Estimates, from a fitted model

ML-estimated thermal expansion coefficient [×10⁻⁶ K⁻¹]
tungsten boride (W₃B₄) (space group #71) is 5.1
Cu₃Ge₃Mg₅O₁₉V₂ is 8.0
CrSb0.8Nb0.2O4 is 4.9
intermetallic Sc₀.₀₇Zr₀.₉₃Al₃ is 13.4
sodium iron cobalt oxide (Na₀.₉₈Fe₀.₆Co₀.₄O₂) is 9.6
samarium nickel oxide (Sm₂NiO₄) is 11.6
BaDy₂MnO₂S₃ is 12.6
C₂Hf₂NTi is 7.7
Al0.87Pd1.13 is 13.0
Cd₂Cr₄La₄O₂₀Si₃ is 8.4
Cs2Si3AgAs5 is 20.1
EuMnF4 is 14.6
indium chloride (In₂Cl₇) is 29.4
intermetallic Pd₃Au₂ is 12.7
B₁₂Mo is 6.4
NaYb(SeO4)2 is 13.5
MgMn₃O₈Te₂ is 10.8
V₀.₈P₀.₂O₀.₈₇₆ is 11.3
calcium yttrium neodymium oxide (Ca₂YNdO₅) is 11.1
MgSiS3 is 11.5
silver germanide (Ag₈Ge) (space group #139) is 21.0
barium cobalt oxide (BaCo₄O₇) is 10.3
intermetallic Al₁.₀₃₆Co₀.₃₆₆₄Ni₀.₅₄₉₆Pt₀.₀₄₆ is 12.1
calcium europium holmium sulfide (Ca₄EuHo₃S₁₀) is 10.1